Predictions of a model fitted to DFT for real and hypothetical materials (not first-principles results).

With ML-r2SCAN+rVV10, we obtain for TlCaF5 (No. 15) an electron effective mass m* of 0.76 m_0. With ML-r2SCAN, we obtain for Y2SiSe5 (No. 14) an electron effective mass m* of 1.40 m_0. With ML-r2SCAN+rVV10, we obtain for WSi15C16 (No. 8) an electron effective mass m* of 0.67 m_0. With ML-r2SCAN+rVV10 with HSE06 band edges, we obtain for Rh(111) on Sb2O3(100) (valentinite structure) a Schottky barrier height for electrons of 1.46 eV.